At the ML-r2SCAN+rVV10 with HSE06 band edges level, mercury-site lithium in ordered Hg0.5Cd0.5Te (#31) (remark: further charges may be stable) shows a transition level above valence band (0/-1) of 0.02 eV.